These calculated values have been blurred a little, so none is exact

| compound | space group | system | theory | remark | fixed-charge binding energy (q = 0) [eV] |
|---|---|---|---|---|---|
| monoclinic HfO2 | P21/c | Al_Hf-Ba_Hf pair | approximate HSE06 | the host may rearrange around Al_Hf–Ba_Hf(0); the host may rearrange around Ba_Hf(0) | 2.02 |